Formula; Space group; Theory; α_dir(589 nm) [per μm]
Be(NRb3)2F2; No. 14; ML-r2SCAN+rVV10 shifted to the HSE06 gap; 1